crystal	theory	remark	formation energy per atom [eV per atom]
amorphous Ge93Mg7 oxynitride with 28% N	ML-r2SCAN+rVV10	a learned potential made the glass	-1.33
amorphous 46HfO2-37ZrO2-9SiO2-8TiO2 (mol%)	ML-r2SCAN+rVV10	a learned potential made the glass	-3.60